Estimates, from a fitted model

# ML-estimated lattice parameter a [Å]; ML-estimated Debye temperature Θ_D [K]; ML-estimated coefficient of linear thermal expansion [10⁻⁶/K]; ML-estimated melting point [K]; ML-estimated room-temperature thermal conductivity [W/(m K)]
Ba₄Sb₂.₃₄Bi₀.₂₆ [I4̄3d] = 11.44, 160, 18, 1616, 0.72
Y3TiMn3N2 [P-62m] = 6.49, 400, 11, 1758, 3.82
TiB₂Pt₂C [I4/mmm] = 3.459, 370, 7.2, 1905, 14.8
TaFeSr₁.₉Ca₀.₁O₆ [R3m] = 5.867, 460, 8, 2110, 3.28
Ce₂SeO₂ [P3̄m1] = 4.020, 320, 12, 2355, 3.68
GdGa₃ [Pm3̄m] = 4.370, 250, 17, 1382, 32.0
Y₃FeInS₇ [P6₃] = 10.01, 300, 11, 1591, 1.28
Ce₂TaO₂ [I4/mmm] = 4.208, 290, 10, 2317, 7.7